Machine-learning estimates, not calculations

According to ML-estimated r²SCAN+rVV10, tetragonal V3B2(100) deposited on tetragonal AgLaOS(001) (remark: this method failed a lab check: work of separation) has a W_sep of 3.08 J m⁻². According to ML-estimated r²SCAN+rVV10, fcc Cu(100) deposited on hexagonal Ti2InN(0001) has a W_sep of 4.15 J m⁻². At the ML-estimated r²SCAN+rVV10 level, cubic BaNbO3(100) deposited on rhombohedral BaTiO3(11-20) (remark: this method failed a lab check: work of separation) shows a W_sep of 1.76 J m⁻². At the ML-estimated r²SCAN+rVV10 level, Cd(0001)/W2C(101) (remark: this method has passed no lab check, and failed one on pairs that react) shows a W_sep of 2.22 J m⁻².